Values estimated by a neural network (not first-principles results).

At the ML-r²SCAN+rVV10 level, melt-quenched amorphous Si₀.₆₆B₀.₃₄OxNy (N/(N+O) = 0.2) (remark: a learned potential made the glass) shows a density of 2.2 g/cm³.
At the ML-r²SCAN+rVV10 level, the (1110) face of MgBe₂Cd₂Te₅ (magnesium beryllium cadmium telluride) [I4̄m2] (from the bulk band edges) shows an ionization energy of 5.5 eV.
At the ML-r²SCAN with HSE06 band edges level, HfSn on top of c-BN(001) (remark: this method failed a lab check) shows an electron barrier of 3.1 eV.
According to ML-r²SCAN+rVV10, IrO₂(110)/single-layer BiOBr has a unrelaxed work of separation of 0.7 J/m².
At the ML-r²SCAN+D4 level, the (001) surface of BiSbOSe2 [P4/nmm] shows an ionization energy of 5.1 eV.
At the ML-DFT-r2SCAN level, Zn₂SrY₂Mg₂OsO₁₀ [P1̄] shows a mean electron effective mass of 7 m_e.
According to ML-DFT-HSE06, Cs₇Dy₃Tc₆Hg₃Se₂₂ [P1] (remark: 4f levels left out) has a predicted band gap of 1.6 eV.
According to ML-DFT-r2SCAN, Sc2Ge8Te [Cmm2] has a bulk modulus of 68 GPa.
According to ML-r²SCAN with HSE06 band edges, a S_{Cl} center in Na₆HCl₅ [Pc] (remark: further charges may be stable) has a transition level above valence band (0/-1) of 2.1 eV.
According to ML-r²SCAN+rVV10, the Cu(111)/CaTiO₃(001) (orthorhombic perovskite structure) interface (remark: this method failed a lab check) has a work of separation of 0.9 J/m².
At the ML model of a dielectric-dependent hybrid + SOC level, YScO3/PbSnO3 on LaLuO3(001) (remark: this method failed a lab check) shows an electron barrier from the first layer into the second of -2.7 eV.
At the ML-r²SCAN+U level, Be₂V₃AsO₁₂ [P1] shows a hole mass of 7 m_e.
According to ML-r²SCAN+rVV10, a stack of two GaSiTe monolayers (remark: this method failed a lab check) has a work of separation of 0.26 J/m².
At the ML-DFT-r2SCAN level, Pu₂PdGe₆ (plutonium palladium germanide) [Amm2] shows a formation energy of -0.4 eV/atom.
At the ML-r²SCAN+rVV10 with HSE06 band edges level, TiTe₂/single-layer ZrS₃ (remark: this method failed a lab check) shows an electron barrier of 0.3 eV.
At the ML-r²SCAN+rVV10 with HSE06 band edges level, the Co(0001)/NaTaO₃(010) (orthorhombic perovskite structure) interface shows an electron barrier of 0.4 eV.